rhombohedral Bi2 Cd1 Cs1 Mg1 Rb1 [R3m, no. 160], (0001)-oriented surface by ML-r2SCAN+rVV10 => surface energy 0.3 J/m²
Os3Mo gate on a-ZrO2 by ML-r²SCAN (remark: a learned potential made the glass; this method failed a lab check) => effective work function 4.4 eV
MgBe2(NbO4)2 [P-3c1], (01-12) surface by ML-r²SCAN => ionization potential 7.5 eV
amorphous In2O3-GeO2-WO3 (20 mol% GeO2 and 13.3 mol% WO3, balance In2O3) by ML-r2SCAN+rVV10 (remark: a learned potential made the glass) => Young's modulus 98 GPa
amorphous Ge7Se83S10 by ML-r2SCAN+rVV10 (remark: a learned potential made the glass) => Young's modulus 12 GPa
amorphous TiO2/Ta2O5-doped HfO2 (9.8 mol% TiO2 and 8.7 mol% Ta2O5) by ML-r2SCAN with HSE06's shift (remark: a learned potential made the glass; this method failed a lab check) => predicted Tauc gap 4.5 eV
amorphous Al0.49Si0.43Ta0.08OxNy (N/(N+O) = 0.33) by ML-r²SCAN (remark: a learned potential made the glass) => formation energy -2.3 eV/atom
tetragonal Ag1 Ga1 S4 Zn2 [I-4, no. 82] by ML-r²SCAN => electronic permittivity by r2SCAN 5.9